formula	symmetry	system	functional	remark	result
orthorhombic NaNiVSe₃	Cmcm	-	ML-r²SCAN	-	predicted E_g 0.00 eV
crystalline MoOs/a-Al₂O₃ interface, interfacial oxygen 7 nm⁻²	-	-	ML-r²SCAN	a learned potential made the glass	unrelaxed W_sep 1.75 J/m²
tetragonal RuRh₂Zn	P4/mmm	-	ML-r²SCAN	-	plasma energy 5.98 eV
rhombohedral Sr₃Sc₃Bi₆P	R-3m	-	ML-r²SCAN+rVV10	-	predicted E_g 0.00 eV
cubic ordered Ga₀.₈₇₅In₀.₁₂₅P	F-43m	-	ML-r²SCAN	-	ε_elec from r2SCAN 9.5
monoclinic Zr₃Zn₄Tc₃O₁₆	Pm	neutral vacant O site (Va_{O}), oxygen chemical potential at its upper limit	ML-r²SCAN	-	formation energy E_f 4.26 eV
amorphous Al2Be2O5 on monolayer MoS2	-	-	ML-r²SCAN with hybrid band edges	a learned potential made the glass; this method failed a lab check	electron tunneling barrier 2.99 eV
orthorhombic NpOS	Cmce	-	ML-r²SCAN	-	ion-clamped dielectric constant 9.0
Co(10-10) [P6₃/mmc] on PbS(100) [Fm-3m]	-	-	ML-r²SCAN+rVV10	this method failed a lab check	interface separation energy 1.67 J/m²
Cu2CdGeO3S	Cm	O vacancy, in the growth that favours it most	ML-r²SCAN with HSE06 band edges	further charges may be stable	formation energy with the Fermi level at midgap 1.32 eV
Au(001) on CaMoO4(112) (scheelite structure)	-	-	ML-r²SCAN+rVV10 with HSE06 band edges	-	E_c − E_F at the interface 1.25 eV
monoclinic Eu₆NiIrC₈	C2/m	-	ML-r²SCAN+rVV10	-	modulus of rigidity (G) 32.2 GPa
rhombohedral Sc₅Sb₄S	R-3m	neutral vacant S site (Va_{S}), sulfur chemical potential at its upper limit	ML-r²SCAN	-	formation energy E_f 4.80 eV
orthorhombic Na₂(H₂SeN₃)(SeN₄)·H₂N	Cmc2₁	-	ML-r²SCAN	-	effective mass (holes) 4.3 m0
rhombohedral RbAsF₆	R-3	S substituting for F (S_{F})	ML-r²SCAN with HSE06 band edges	further charges may be stable	acceptor level (-/0) above E_v 5.89 eV
CoPt(001) [P4/mmm] on Cu₂ZnGeTe₄(001) [I-4]	-	-	ML-r²SCAN+rVV10	this method failed a lab check	interface separation energy 2.40 J/m²